We used a machine-learned model to estimate what the named method would give for every value below; these are not calculations or measurements. Some random noise has been added.

Using estimated r2SCAN, we find that the interfacial segregation energy for an interface between Yb and Ge(110) containing a single tungsten interstitial (remark: an idealized interface) is -2.3 eV.
Note on an extra boron atom between lattice sites placed at the LaSi2-on-SiGe(001) interface (remark: an idealized interface): dopant segregation energy (best interface site relative to the semiconductor interior, negative if the interface is preferred) with estimated r2SCAN is about -3.3 eV.
Using estimated r2SCAN, we find that the segregation energy per atom (most stable interface position minus a position inside the semiconductor) for an extra platinum atom between lattice sites at the junction of LaPd3 and Si(001) (remark: an idealized interface) is -2.4 eV.
Property: segregation energy (minimum dopant energy over interface sites minus its energy within the semiconductor); system: a single chromium interstitial at the ZrGe/Ge(110) interface (remark: an idealized interface); estimated r2SCAN value: -3.2 eV.
Applied to one boron atom in place of a host Si atom at the boundary between SiGe(110) and a film of K (remark: an idealized interface), estimated r2SCAN gives the bulk-to-interface segregation energy as -0.39 eV.
Within the estimated r2SCAN approximation, the dopant segregation energy (best interface site relative to the semiconductor interior, negative if the interface is preferred) for hafnium at an interstitial site in the interfacial region of Re/SiGe(110) (remark: an idealized interface) takes the value -2.9 eV.
Within the estimated r2SCAN approximation, the segregation energy (dopant energy at the best interface site minus that inside the semiconductor) for substitutional tellurium on the Si site sitting between the Fe3Si film and the Si(111) surface (remark: an idealized interface) takes the value -1.6 eV.
Estimated r2SCAN minimum segregation energy (interface minus semiconductor interior, at the most favourable site) for a single platinum interstitial at the buried interface of Be-covered SiGe(001) (remark: an idealized interface): -2.70 eV.
According to estimated r2SCAN, the segregation energy (dopant energy at the best interface site minus that inside the semiconductor) for the Fe_i defect at the buried interface of Nb-covered Ge(001) (remark: an idealized interface) equals -2.5 eV.
The estimated r2SCAN number for the interface segregation energy of one boron atom in an interstitial position sitting between the Ir film and the Si(110) surface (remark: an idealized interface) is -0.98 eV.
Estimated r2SCAN segregation energy (final minus initial energy as the dopant leaves the semiconductor interior for the best interface site) for the aluminum interstitial sitting between the a-Zr0.8Sc0.2O1.9 film and the Ge(001) surface (remark: an idealized interface; a learned potential made the glass): -5.1 eV.
Density functional theory with estimated r2SCAN puts the segregation energy (dopant energy at the best interface site minus that inside the semiconductor) for beryllium at a site normally held by Ge at the interface that Ge(110) forms with Ag (remark: an idealized interface) at -0.3 eV.
The short answer is that the estimated r2SCAN segregation energy per atom (most stable interface position minus a position inside the semiconductor) for a single phosphorus atom replacing Si sitting between the Sb film and the SiGe(001) surface (remark: an idealized interface) is -0.6 eV.
The entry for the phosphorus-on-Ge substitution at the Ge(110) face beneath a layer of W (bcc) (remark: an idealized interface) records the estimated r2SCAN solute segregation energy (energy with the dopant at its preferred interface site less that with it in the semiconductor) as about -1.74 eV.
